Machine-learning estimates, not calculations

ML-estimated hybrid DFT (HSE06) gives the Cu-vacancy pair (Cu_{Al}–V_{La}) in rhombohedral AlLaO₃ (remark: shallow levels aren't counted) a (-/0) level relative to the valence band maximum of 0.55 eV. ML-predicted hybrid DFT (HSE06) predicts that the Cl-H pair (Clᵢ–Hᵢ) in alpha-SnO has a complex binding energy for Fermi level at the conduction band minimum (energy released on pairing) of 0.79 eV. surrogate hybrid DFT (HSE06) gives Y on Hf's site next to interstitial vanadium (V, which isn't a vacancy) in HfSiO4 [I41/amd] (remark: shallow levels aren't counted) a (-/0) level relative to the valence band maximum of 5.37 eV. ML-estimated hybrid DFT (HSE06) predicts that an interstitial Cu atom complexed with an interstitial vanadium atom in Si has a complex binding energy for neutral pair from neutral constituents (energy released on pairing) of 0.93 eV.